The following values are all machine-learning estimates of the named functional's results, rather than calculations or measurements. Some random noise has been added.

Within the surrogate DFT-HSE06 approximation, the E_bind for neutral pair from neutral constituents (isolated defects minus complex) for the vacancy-Sc pair (V_As–Sc_i) in AlAs (aluminum arsenide) takes the value 1.7 eV.
With surrogate DFT-HSE06, the binding energy of the complex for neutral pair from neutral constituents (energy released on pairing) for Cd on Si's site next to interstitial H in zinc-blende SiGe (F-43m, an ordered alloy) is 2.01 eV.
Modelling an extra boron atom between lattice sites at the Y/Ge(111) interface (remark: an idealized interface) with surrogate DFT-r2SCAN, one finds that the segregation energy (negative when the best interface site is more stable than a site inside the semiconductor) is about -3.0 eV.
For reference, the surrogate DFT-HSE06 binding energy (positive if they attract) (between neutral defects) for a Pd atom occupying a Mo lattice site complexed with an interstitial F atom in 2H-MoS2 is 1.33 eV.
For reference, the surrogate r²SCAN+rVV10 work of separation for an interface holding hydrogen impurities at 4.6e14 cm⁻² between Ag(001) and TeO$_{2}$(101) (remark: this method failed a lab check: a work of adhesion's change between two substrates) is 0.5 J/m^2.
Based on surrogate DFT-r2SCAN, the dopant segregation energy (best interface site relative to the semiconductor interior, negative if the interface is preferred) for the Sc_i defect at the interface that Ge(001) forms with HfGe$_{2}$ (remark: an idealized interface) is estimated at -2.3 eV.
The value we adopt for the surrogate r²SCAN+rVV10 relaxed separation energy per unit area of the In(101)/Al-ended LiAlO$_{2}$(101) interface after the addition of an amount of chromium equivalent to 1.11 ML (remark: this method failed a lab check: a work of adhesion's change between two substrates) is 1.5 J/m^2.
When Ni(111) in contact with Ta-ended ε-TaN-type TaN(0001) across an interface containing a sheet density of 2.9e14 sulfur atoms per cm² (remark: not checked against measurements) is treated with surrogate DFT-r2SCAN, the relaxed work of separation is about 3.8 J/m^2.
The surrogate DFT-r2SCAN segregation energy (best interface site versus semiconductor bulk, negative values favour pile-up) for an interface between Co (hcp) and SiGe(110) containing one boron atom in an interstitial position (remark: an idealized interface) is -4.5 eV.
The surrogate DFT-HSE06 functional places the binding energy (positive if they attract) (between neutral defects) for substitutional gallium complexed with carbon at an interstitial site in diamond-cubic Ge at 0.8 eV.
The surrogate DFT-HSE06 result for the vacancy-dopant cluster binding energy (amount by which the neutral cluster lies below all its isolated neutral parts) of a vacant site bordered by three Se and one P in substitutional positions in diamond-cubic Ge is 7.92 eV.
